Ba1 Nb2 O10 Sr4 Y1 in No. 6
functional: ML-r2SCAN
plasma frequency: 1.7 eV